Crystal, Symmetry, Case, Method, Remark, Result
SrSnO3, R-3, "(10-14) surface, from the bulk band edges", ML-r²SCAN, -, VBM depth below vacuum 6.60 eV
NbRh3 on top of H-terminated diamond(001), -, -, ML-r²SCAN with HSE06 band edges, this method failed a lab check, n-type barrier height 4.54 eV
C2NdNi2, P-3m1, -, ML-r²SCAN, 4f levels left out, predicted VBM–CBM gap 0.00 eV
Cd4Ge2Te7Zn(10-11) surface, P3m1, -, ML-r²SCAN, -, surface energy per unit area 0.26 J/m²
AsCaCdPSr, Cmc21, 300 K, ML-r²SCAN+rVV10, -, isotopically pure lattice thermal conductivity 2.37 W/(m·K)
ilmenite-type CaSnO3(10-14) grown on cubic SnTe(111), -, -, ML-r²SCAN+rVV10 with HSE06 band edges, -, valence-band offset (CaSnO3 minus SnTe) -4.04 eV
Y6Al2BC, Fm-3m, "Y and C on each other's sites, charge: 0", ML-r²SCAN, -, swap energy ΔE_swap for two nearby atoms 6.33 eV
C4SiO2, Cmcm, -, ML-r²SCAN+rVV10, -, G 52 GPa